Surrogate-model predictions for possibly hypothetical materials (not first-principles results):

Formula & Symmetry & System & Functional & Remark & Result \\
\hline
ML ZrNCl/Co (10$\bar{1}$0) interface & - & - & ML-r2SCAN+rVV10 & - & rigid work of separation 0.44 J/m^2 \\
ZnO (000$\bar{1}$)–LaPt$_5$ interface & - & - & ML-r2SCAN & - & interfacial energy 0.35 J/m^2 \\
cubic CaTe & Fm$\bar{3}$m & (110)-oriented surface, from the bulk band edges & ML-r2SCAN+rVV10 & - & valence band maximum below the vacuum level 4.86 eV \\
Si$_{22.2}$B$_8$Al$_{6.2}$O$_{59.1}$N$_{4.4}$ glass & - & - & ML-r2SCAN+rVV10 & a learned potential made the glass & mass density ρ$_m$ 2.25 g/cm³ \\
monoclinic Ta$_6$W$_3$Re & P2$_1$/m & - & ML-r2SCAN & - & incompressibility 252 GPa \\
bilayer NiRe2O8 & - & - & ML-r2SCAN+rVV10 & this method failed a lab check & interlayer separation energy 0.309 J/m^2 \\
trigonal MgPt$_2$ & P$\bar{3}$m1 & (10$\bar{1}$1)-oriented surface & ML-r2SCAN & - & vacuum work function 4.44 eV \\
MgAs2O6 & Amm2 & - & ML-r2SCAN, quasi-harmonic to first order & - & average linear CTE at 300 K (r2SCAN) 6.0 ppm/K \\